Properties predicted by machine learning for real and hypothetical materials (not simulated directly).

ML-r2SCAN+rVV10 with HSE06 band edges run on Fm-3m RbCl(100) on I222 Ag2BaSnS4(001) finished: valence band step from the substrate to the film = -2.62 eV
ML-r2SCAN+rVV10 run on NaCl-type holmium monosulfide (100) covered by monoclinic Ag2SiS3(10-1) (remark: this method failed a lab check) finished: work of separation (WoS) = 1.17 J m⁻²
ML-HSE06 run on Ra3AlGe4 in Pnma, orthorhombic finished: predicted electronic band gap = 0.00 eV
ML-r2SCAN run on Be3AlN3 in P-31m finished: elastic shear modulus = 194 GPa
ML-r2SCAN run on a-Si0.77Al0.16Sc0.07O1.15N0.49 (remark: a learned potential made the glass) finished: formation energy E_f = -2.35 eV per atom
ML-r2SCAN+U run on K2CaNpF8 in C2, monoclinic finished: predicted electronic band gap = 2.55 eV
ML-r2SCAN run on amorphous Si48Sc27Al25 oxide (remark: a learned potential made the glass) finished: predicted band gap including tail states = 4.29 eV
ML-r2SCAN run on Na2TiN2 (010) surface in Ibam, orthorhombic finished: surface energy per unit area = 0.60 J m⁻²
ML-r2SCAN run on Cs3CaY6Cu3Bi2Se16 (010) surface in P-1, triclinic, from the bulk band edges finished: VBM depth below vacuum = 3.94 eV
ML-r2SCAN+rVV10 run on amorphous H42B13N33C12 at 2.002 g/cm³ (remark: a learned potential made the glass) finished: ΔE_f = -0.53 eV per atom
ML-r2SCAN run on Au in Fm-3m, dilute Ge solute finished: enthalpy of solution from the pure element = 0.65 eV
ML-PBEsol with spin–orbit coupling run on CaRuSn2 in Cmcm, orthorhombic finished: resistivity ρ at 300 K = 32.4 μΩ·cm
ML-r2SCAN run on a-ZnO-SnO2-Y2O3-In2O3 (31.1 mol% SnO2, 6.7 mol% Y2O3 and 4.4 mol% In2O3, balance ZnO) (remark: a learned potential made the glass) finished: static dielectric constant ε_0 = 15.1
ML-r2SCAN run on a-SiO2/a-HfO2 interface with Rb–Pm oxide interlayer (cation ratio 75:25) (remark: a learned potential made the glass; this method failed a lab check; the HfO2 is largely crystalline) finished: ΔV_T = -1.758 V
ML-r2SCAN+rVV10 with HSE06 band edges run on palladium disulfide monolayer/bismuth(0001) interface (remark: this method failed a lab check) finished: n-SBH = 0.43 eV
ML-r2SCAN+rVV10 run on cubic titanium nitride (100) covered by silicon carbide (110) [F-43m] (remark: this method failed a lab check) finished: work of separation (WoS) = 2.16 J m⁻²
ML-r2SCAN with HSE06 band edges run on Gd3Si5 on β-Ga2O3(001) (remark: this method failed a lab check; 4f levels left out) finished: n-SBH = -0.08 eV
ML-r2SCAN+rVV10 with HSE06 band edges run on molybdenum disulfide monolayer/HfSiS interface (remark: this method failed a lab check) finished: n-SBH = 0.66 eV
ML-r2SCAN run on HoMn6Co6 (101) surface in Pm, monoclinic finished: surface energy per unit area = 1.98 J m⁻²
ML-r2SCAN+rVV10 with HSE06 band edges run on film of niobium(110) on Sn-terminated orthorhombic perovskite-type strontium stannate (010) finished: n-SBH = 0.13 eV
ML-r2SCAN+rVV10 run on amorphous As41Si38Se21 (remark: a learned potential made the glass) finished: ΔE_f = -0.05 eV per atom
ML-r2SCAN+rVV10 run on orthorhombic magnesium tetraboride (101) covered by tetragonal Ba3TiS5(001) (remark: this method failed a lab check) finished: work of separation (WoS) = 1.24 J m⁻²
ML-r2SCAN run on CsLi2Be6(AlO3)5 in C2 finished: static relative permittivity = 7.2
ML-r2SCAN+rVV10 run on Ga2SnS4 in I4 finished: predicted electronic band gap = 2.24 eV